Surrogate-model predictions for known or invented materials (not calculations):

Calculations on Tl$_{4}$PbF$_{6}$ in R$\bar{3}$c with ML-HSE06 yield a birefringence δ of 0.033. With ML-HSE06, we obtain for KMn$_{3}$V$_{2}$AgCO$_{11}$ in P6$_{3}$/m a birefringence δ of 0.033. With ML-r²SCAN, we obtain for NaLiAl$_{2}$Te$_{4}$ in I$\bar{4}$ a F$_{vib}$ including zero-point energy at 298 K of -34 meV atom⁻¹. With ML-r²SCAN, we obtain for YScAu4 in F-43m a solar-weighted absorptance of an optically thick sample of 42.0 %. Calculations on Zr$_{4}$O$_{7}$ in P1 with ML-r2SCAN+U shifted to the HSE06 gap yield an estimated onset–gap separation (E$_{onset}$ − E$_{gap}$) of 0.168 eV. Calculations on CaY$_{3}$Pd$_{24}$Au$_{8}$ in Amm2 with ML-r²SCAN yield an imaginary part of the interband dielectric function at 1 eV of 36.3. Calculations on Th$_{3}$Zr$_{10}$S$_{8}$N$_{4}$ in R$\bar{3}$m with ML-r²SCAN yield a θ$_{D}$ of 400 K. With ML-r²SCAN, we obtain for Sc$_{6}$Cd$_{3}$As$_{2}$Se$_{15}$ in Pbcn (at 300 K) a frequency at which the normalised accumulated lattice thermal conductivity reaches 50% of 28.2 cm-1.